Surrogate-model predictions

Q: What does ML-predicted r²SCAN+rVV10 give for a RbTbS₂(10-14)/Cu₂SiS₃(010) junction?
A: The work of separation is 0.58 J/m².

Q: What does ML-predicted r²SCAN+rVV10 give for a hexagonal YSi₂(10-10)/ZrTe(10-11) junction?
A: The work of separation is 1.99 J/m².

Q: What does ML-predicted r²SCAN+rVV10 give for a Cu₂SnTe₃(010)/FeNi₃(111) junction?
A: The work of separation is 1.82 J/m².

Task: estimate the ML-predicted r²SCAN+rVV10 result for a Mg₂Ge(111)/RbHoS₂(0001) junction.
Answer: work of separation 0.23 J/m²

Q: What does ML-predicted r²SCAN+rVV10 give for a Fe₃Al₂Si₄(001)/AuSn₄(110) junction?
A: The work of separation is 2.23 J/m².

Q: What does ML-predicted r²SCAN+rVV10 give for a TbMg(110)/BaZnOS(110) junction (remark: this method failed a lab check: work of separation)?
A: The work of separation is 2.22 J/m².

Q: What does ML-predicted r²SCAN+rVV10 give for a HgIn(10-14)/LiOH(001) junction (remark: this method failed a lab check: work of separation)?
A: The work of separation is 0.3 J/m².

Q: What does ML-predicted r²SCAN+rVV10 give for a TaSb₂(001)/B₆As(10-11) junction (remark: this method failed a lab check: work of separation)?
A: The work of separation is 3.18 J/m².

Q: What does ML-predicted r²SCAN+rVV10 give for an IrGe(001)/TiAl₃(101) junction?
A: The work of separation is 3.52 J/m².

Q: What does ML-predicted r²SCAN+rVV10 give for Pt(001) on GeO2(110) (rutile structure) (remark: this method failed a lab check: a work of adhesion's change between two substrates)?
A: The work of separation is 1.13 J/m².

Q: What does ML-predicted r²SCAN+rVV10 give for Fd-3m CoAl2O4(100) on F-43m TiNiSn(100)?
A: The work of separation is 2.59 J/m².

Q: What does ML-predicted r²SCAN+rVV10 give for a NaYS₂(0001)/Si(100) junction?
A: The work of separation is 0.33 J/m².